Surrogate-model predictions

AgMg (110)/LaScO3 (010) stack | ML-estimated r2SCAN+rVV10 (remark: this method failed a lab check: a work of adhesion's change between two substrates) | ideal work of separation (W_sep): 1.55 J/m²
Nd2O2Te (103) (I4/mmm) with a HfTe3 (001) (P2_1/m) overlayer | ML-estimated r2SCAN+rVV10 (remark: this method failed a lab check: work of separation) | separation work: 0.6 J/m²
Pmmn Ag3Sn(001) on Cmcm ScGe(010) | ML-estimated r2SCAN+rVV10 | separation work: 1.55 J/m²
NbAu2 (10-10) (P6/mmm) with an YSi2 (001) (I4_1/amd) overlayer | ML-estimated r2SCAN+rVV10 | separation work: 4.03 J/m²
P6/mmm YSi2(10-10) on P-3m1 Mg3Sb2(0001) | ML-estimated r2SCAN+rVV10 (remark: this method failed a lab check: work of separation) | separation work: 0.96 J/m²
P42/mnm GeO2(110) on Pna21 BiInO3(010) | ML-estimated r2SCAN+rVV10 | separation work: 2.11 J/m²
Cu2ZnSnSe4 (001) (I-4) with a ZrIr3 (100) (Pm-3m) overlayer | ML-estimated r2SCAN+rVV10 (remark: this method failed a lab check: work of separation) | separation work: 2.96 J/m²
Pbam Ru5Si3(010) on Pm-3m FeCo(110) | ML-estimated r2SCAN+rVV10 | separation work: 4.3 J/m²
La4Ti3O12 (10-14) (R-3) with a Sr4As2O (001) (I4/mmm) overlayer | ML-estimated r2SCAN+rVV10 | separation work: 1.05 J/m²
Fd-3m Si(110) on Fd-3m ZnAl2O4(100) | ML-estimated r2SCAN+rVV10 | separation work: 2.86 J/m²
AuSn (10-11) (P6_3/mmc) with a K (111) (Im-3m) overlayer | ML-estimated r2SCAN+rVV10 | separation work: 1.23 J/m²
P-6m2 WC(11-20) on C2/m Pt3Si(10-1) | ML-estimated r2SCAN+rVV10 | separation work: 3.82 J/m²